Neural-network predictions for possibly hypothetical materials (not calculations).

With ML-r2SCAN, we obtain for cubic Cu$_{3}$PbS$_{4}$ in P$\bar{4}$3m, no. 215 a universal anisotropy index of 0.9. With ML-r2SCAN, we obtain for rhombohedral Ta$_{8}$Cr$_{5}$As$_{4}$P$_{2}$Pd$_{2}$ in R32, no. 155 a universal anisotropy index of 0.16. Calculations on orthorhombic Ga$_{7}$Ni$_{5}$ in Cmmm, no. 65 with ML-r2SCAN yield a universal anisotropy index of 0.3. Calculations on tetragonal ordered Ga$_{3.5}$In$_{0.5}$Au in I4/mmm, no. 139 with ML-r2SCAN yield a universal anisotropy index of 1.7. With ML-r2SCAN, we obtain for orthorhombic YbRh in Pnma, no. 62 a universal anisotropy index of 0.5. With ML-r2SCAN, we obtain for cubic La$_{4}$Ru$_{7}$Sb$_{6}$ in Im$\bar{3}$m, no. 229 a universal anisotropy index of 0.04. Calculations on tetragonal Sc$_{2}$NiAuC in P4/mmm, no. 123 with ML-r2SCAN yield a universal anisotropy index of 0.6. Calculations on orthorhombic WRhCoRu in Pmmm, no. 47 with ML-r2SCAN yield a universal anisotropy index of 0.6. Calculations on monoclinic PmSm$_{2}$P$_{6}$BrCl$_{2}$O$_{18}$ in C2/m, no. 12 with ML-r2SCAN yield a universal anisotropy index of 1.2. Calculations on SrNi3Si in P4/mmm with ML-r2SCAN yield a universal anisotropy index of 1.1. Calculations on triclinic Pd(AsF$_{6}$)$_{2}$ in P$\bar{1}$, no. 2 with ML-r²SCAN+rVV10 yield a universal anisotropy index of 1.5. Calculations on Ba2Ca3Sb4 in P21/c with ML-r²SCAN+rVV10 yield a universal anisotropy index of 0.21. Calculations on orthorhombic BaOs$_{2}$B$_{2}$ in Fddd, no. 70 with ML-r2SCAN yield a universal anisotropy index of 0.8. Calculations on rhombohedral Ca$_{4}$Mg$_{4}$Zn$_{4}$AgMoRh$_{6}$ in R$\bar{3}$m, no. 166 with ML-r2SCAN yield a universal anisotropy index of 0.5. With ML-r2SCAN, we obtain for Ba3Ta2Zn6Ga15 in Immm a universal anisotropy index of 0.3. Calculations on monoclinic CaHo$_{4}$N$_{4}$ in C2/m, no. 12 with ML-r2SCAN yield a universal anisotropy index of 0.08.